These calculated values have been blurred a little, so none is exact

Within approximate DFT-HSE06, the Nb_Hf–V_Hf center in monoclinic hafnium dioxide (remark: the host may rearrange around Nb_Hf–v_Hf(+1); Nb_Hf–v_Hf can rearrange into a lower defect) is found to have a (+/3−) transition level above the valence band of 2.11 eV.
Within approximate DFT-HSE06, the S_O–Fᵢ center in alpha-quartz silicon dioxide (No. 154) is found to have a (+/0) donor level above the valence band of 2.41 eV.